{"formula": "cesium orthotitanate", "sg": "I-4, no. 82", "xc": "ML-DFT-r2SCAN", "remark": "without LO-TO splitting", "highest zone-center phonon frequency [cm⁻¹]": 715}